Estimates for ideal, clean interfaces

| crystal | method | remark | work of separation [J/m²] |
|---|---|---|---|
| rhombohedral CuGaO2 (01-12)/cubic BaS (100) junction | ML-predicted r2SCAN+rVV10 | - | 0.68 |
| tetragonal ThOSe (001)/monoclinic Bi2In4S9 (100) junction | ML-predicted r2SCAN+rVV10 | - | 0.38 |
| orthorhombic IrSi (010)/trigonal SrSb2O6 (11-20) junction | ML-predicted r2SCAN+rVV10 | this method failed a lab check: work of separation | 2.49 |
| Pm-3m SmRh(110) on Pnma Sr3GeO(100) | ML-predicted r2SCAN+rVV10 | this method failed a lab check: work of separation | 1.15 |
| Fm-3m Pd(100) on P63/mmc Ru2B3(10-11) | ML-predicted r2SCAN+rVV10 | - | 4.5 |
| cubic ScPt (110)/bcc Mo (100) junction | ML-predicted r2SCAN+rVV10 | - | 3.64 |
| hexagonal HfB2 (0001)/cubic Pd3Sn (111) junction | ML-predicted r2SCAN+rVV10 | - | 4.37 |
| P63/mmc Pt2B(0001) on F-43m HoNiSb(110) | ML-predicted r2SCAN+rVV10 | this method failed a lab check: work of separation | 2.93 |
| rhombohedral LaCuO3 (11-20)/MAX-phase Ti2GaN (0001) junction | ML-predicted r2SCAN+rVV10 | - | 7.46 |
| Pm-3m AuZn(111) on Pm-3m Cu3Au(111) | ML-predicted r2SCAN+rVV10 | - | 2.53 |
| R-3m NaRhO2(0001) on Pm-3m K3OI(100) | ML-predicted r2SCAN+rVV10 | - | 1.05 |
| hexagonal Zr3Al3C5 (0001)/orthorhombic BaSi2O5 (100) junction | ML-predicted r2SCAN+rVV10 | this method failed a lab check: work of separation | 0.55 |
| orthorhombic Y3Ge5 (010)/monoclinic HfSe3 (001) junction | ML-predicted r2SCAN+rVV10 | this method failed a lab check: work of separation | 0.91 |
| trigonal Sc2C (0001)/orthorhombic YSi (010) junction | ML-predicted r2SCAN+rVV10 | - | 1.62 |
| tetragonal TiGa3 (001)/CrB-type NiB (111) junction | ML-predicted r2SCAN+rVV10 | - | 3.06 |
| hexagonal Zr3Al3C5 (0001)/rhombohedral NaNO3 (0001) junction | ML-predicted r2SCAN+rVV10 | this method failed a lab check: work of separation | 2.05 |